{"formula": "V7Ni4La5", "sg": "P-43m", "xc": "ML-r2SCAN, quasi-harmonic to first order", "mean linear thermal expansion at 300 K by r2SCAN [10⁻⁶/K]": 11}
{"formula": "In0.25Al0.75As0.8125P0.1875/Al0.5625Ga0.4375As0.875P0.125 on GaAs(001)", "xc": "ML-HSE06 + SOC", "remark": "this method failed a lab check", "hole barrier from the first layer into the second [eV]": -0.1}
{"formula": "ZrSb on 6H-SiC(0001)", "xc": "ML-r2SCAN with HSE06 band edges", "remark": "this method failed a lab check", "electron barrier [eV]": 0.9}
{"formula": "TiRu/ZnTe(001) stack", "xc": "ML-r2SCAN with HSE06 band edges", "remark": "this method failed a lab check", "electron barrier [eV]": 1.3}
{"formula": "LaCu₂/InAlAs₂(001) stack", "xc": "ML-r2SCAN meta-GGA", "interface energy [J/m²]": -1.2}
{"formula": "(110) Sn₃Cu₆Ba₃S₄O₈ surface", "sg": "P4̄m2, tetragonal", "xc": "ML-r2SCAN+rVV10", "surface energy [J/m2]": 0.8}
{"formula": "AgIn₁₁Zn₃V₆Sr₆", "sg": "Pmma, orthorhombic", "xc": "ML-r2SCAN meta-GGA", "formation energy [eV/atom]": -0.3}
{"formula": "NbPd₃O₆ (niobium palladium oxide)", "sg": "Cmmm, orthorhombic", "xc": "ML-HSE06 with spin-orbit coupling", "predicted band gap [eV]": 0.1}